Estimates, from a fitted model

Specification: ML-estimated average volume per atom of Rb2BaCr4H4O16, 15.2 Å³